At the ML-r²SCAN level, MoCrSe$_{2}$ (No. 38) shows a predicted band gap of 0.00 eV. According to ML-r²SCAN, the (310) surface of Y3CoO6 (Cmc21) has an ionization potential of 4.69 eV.